Estimated by a model fitted to DFT

{"formula": "Pbcn FeAl3Si2 (100)/Pnnm CuSe2 (101)", "xc": "estimated r²SCAN+rVV10", "ideal work of separation [J/m²]": 1.6}
{"formula": "Pnma CaSnO3 (001)/P-43m Cu3TaSe4 (110)", "xc": "estimated r²SCAN+rVV10", "ideal work of separation [J/m²]": 1}
{"formula": "I4/mcm Zr2Ni(101) on Pm-3m YbHg(100)", "xc": "estimated r²SCAN+rVV10", "ideal work of separation [J/m²]": 2.6}
{"formula": "Pd(111) on VSi2(0001) (C40 structure)", "xc": "estimated r²SCAN+rVV10", "remark": "this method has passed no lab check, and failed one on pairs that react", "ideal work of separation [J/m²]": 4.4}